Values estimated by a neural network for known or invented materials (not calculations).

Calculations on monoclinic CoGe (001)/orthorhombic Sr2PdO3 (001) with ML-r²SCAN+rVV10 yield a closest atomic contact across the interface of 1.86 Å.
Calculations on body-centered tetragonal In (001)/hexagonal Mg (0001), coincidence cell 2 with ML-r²SCAN+rVV10 yield a closest atomic contact across the interface of 2.95 Å.